Predictions of a model fitted to DFT for real and hypothetical materials (not first-principles results):

Within ML-r²SCAN, GaIrOs₃Si₃ (R3̄m) is found to have a magnetic moment of 0.000 μ_B/atom.
Within ML-r²SCAN, Y4Be3VIn9Sn3 (P-3) is found to have a K/μ of 1.71.
Zn₂SeS₅ (C2/c) (300 K) was studied in ML-r²SCAN, where its % of heat-carrying phonon scattering from 4ph processes equals 15.3.
Within ML-r²SCAN, Rh₃Ni₂Sn (P4/mmm) is found to have a single-crystal elastic constant C12 of 140 GPa.